TiS2IBr (100) surface [C2/m, monoclinic]
functional: ML-r2SCAN+rVV10
specific surface energy: 0.2 J/m^2

La2Zr2O7(110) [Fd-3m] on a La2Si2O7(001) [P2_1/c] substrate
functional: ML-r2SCAN+rVV10 with HSE06 band edges
valence band offset of La2Zr2O7 with respect to La2Si2O7: 0.5 eV

bilayer HfCl3 (group 151)
functional: ML-r2SCAN+rVV10
remark: this method failed a lab check
interlayer separation energy: 0.20 J/m^2

ZrMo on amorphous ZrO2
functional: ML-r2SCAN
remark: a learned potential made the glass
work of separation with slabs frozen at the interface geometry: 3.8 J/m^2

SrP4Te2 [Pnma, orthorhombic], evaluated at temperature T = 300 K
functional: ML-r2SCAN+rVV10
isotopically pure lattice thermal conductivity: 2.2 W m⁻¹ K⁻¹

crystalline Ta3WN4/a-Al2O3 gate stack
functional: ML-r2SCAN
remark: a learned potential made the glass
work of separation with slabs frozen at the interface geometry: 1.1 J/m^2

Cr4MnCaO8 [P2_1/m, monoclinic]
functional: ML-r2SCAN+rVV10
bulk modulus: 185 GPa

Ta9Si3B8Pd4W3 [P4mm]
functional: ML-LDA
shear modulus G: 148 GPa

Co(0001) in contact with HfO2(110) (polar orthorhombic hafnia structure)
functional: ML-r2SCAN+rVV10 with HSE06 band edges
φBn: 2.8 eV

Sr4Br3Cl3O [R3m, rhombohedral]
functional: ML-r2SCAN+rVV10
hole effective mass: 9 m_0

KSb2Se4 [P-1, triclinic], antimony-on-potassium antisite (SbK)
functional: ML-r2SCAN with HSE06 band edges
remark: further charges may be stable
(0/-1) CTL above the VBM: 1.2 eV

BaTiO3–K0.5Ag0.5TaO3 heterointerface grown on BiGa0.75In0.25O3(001)
functional: an ML model of a dielectric-dependent hybrid with spin–orbit coupling
remark: this method failed a lab check
conduction band offset of K0.5Ag0.5TaO3 with respect to BaTiO3: 0.2 eV